K$_{3}$TaO$_{4}$ [Amm2] | ML-HSE06 hybrid DFT | estimated bandgap energy: 5.24 eV
crystalline Ta$_{3}$AlN$_{4}$ gate electrode on a-ZrO$_{2}$, with 2 O/nm² at the interface | ML-r2SCAN meta-GGA (remark: a learned potential made the glass; this method failed a lab check) | Φ$_{m}$,eff: 4.02 eV
Ba3ScRuO6 [R-3c] | ML-r2SCAN meta-GGA | estimated bandgap energy: 0.40 eV
Pm-3m RuAl(100) on Pm-3m YMg(111) | ML-r2SCAN+rVV10 (remark: this method failed a lab check) | W$_{sep}$: 4.74 J/m²
scandium bromide [C2/m], at 300 K | ML-r2SCAN+rVV10 | phonon thermal conductivity of the isotopically pure crystal: 1.71 W m-1 K-1
Zr$_{5}$GaSi$_{4}$C [P4/mmm] | ML-r2SCAN meta-GGA | room-temperature resistivity: 52 μΩ-cm
Sr$_{5}$Ga$_{6}$O$_{14}$ [P2$_{1}$/c] | ML-r2SCAN meta-GGA | isotope-pure κ$_{ph}$ at T = 300 K, averaged over directions (BTE, r2SCAN): 1.48 W m-1 K-1
AlAs(001) with an In overlayer | ML-r2SCAN meta-GGA | specific interfacial energy: 0.42 J/m²